Surrogate-model predictions

Hf2Te(001) (C2/m) deposited on HfS3(001) (P2_1/m) | ML-r2SCAN+rVV10 (remark: this method failed a lab check: work of separation) | work of interfacial separation 1.2 J/m²
Ru(10-11) (P6_3/mmc) deposited on As2Te3(001) (C2/m) | ML-r2SCAN+rVV10 (remark: this method failed a lab check: work of separation) | work of interfacial separation 2.8 J/m²